Estimates for ideal, clean interfaces

Within ML-predicted r2SCAN+rVV10, P3121 GeO2(10-11) on R-3 CrGeTe3(0001) is found to have a work of separation W_sep of 0.35 J m-2.
Within ML-predicted r2SCAN+rVV10, hexagonal Ru (101̄0) on rhombohedral RbTmO₂ (101̄4) (remark: this method failed a lab check: work of separation) is found to have a work of separation W_sep of 1.32 J m-2.
Within ML-predicted r2SCAN+rVV10, I4/mcm Mo5Si3(100) on P6/mmm YCo5(10-10) is found to have a work of separation W_sep of 4.42 J m-2.
Within ML-predicted r2SCAN+rVV10, C15 ScNi₂ (100) on rhombohedral ScBO₃ (101̄4) (remark: this method failed a lab check: work of separation) is found to have a work of separation W_sep of 1.31 J m-2.
Within ML-predicted r2SCAN+rVV10, hexagonal NiSb (101̄1) on spinel ZnCr₂O₄ (100) (remark: this method failed a lab check: work of separation) is found to have a work of separation W_sep of 1.72 J m-2.
Within ML-predicted r2SCAN+rVV10, Li (110) on top of ZnWO₄ (010) (wolframite structure) (remark: this method failed a lab check: a work of adhesion's change between two substrates) is found to have a work of separation W_sep of 1.81 J m-2.
Within ML-predicted r2SCAN+rVV10, cubic TaC (100) on cubic TbHg (111) is found to have a work of separation W_sep of 2.21 J m-2.
Within ML-predicted r2SCAN+rVV10, ferroelectric orthorhombic HfO₂ (100) on tetragonal NiSi₃P₄ (102) is found to have a work of separation W_sep of 1.03 J m-2.